1. Cs$_{4}$MnAs$_{2}$Se$_{8}$ (P$\bar{1}$), (001) slab, from the bulk band edges: ML-r²SCAN+rVV10 VBM depth below vacuum 4.00 eV
2. Nb$_{5}$Ru$_{10}$CaB$_{4}$ (P4/m): ML-DFT (r2SCAN) plasma frequency ω$_{p}$ 2.73 eV
3. NbCu$_{2}$ (I4/mmm): ML-DFT (r2SCAN) E$_{f}$ 0.07 eV per atom
4. InAlP (In content 68.75%)/Al$_{0.5}$Ga$_{0.5}$As$_{0.5}$Sb$_{0.5}$ heterostructure on a (001) In$_{0.375}$Al$_{0.625}$As substrate: ML-HSE06 + spin-orbit coupling (remark: this method failed a lab check) conduction band lineup (second layer measured from the first layer) 0.28 eV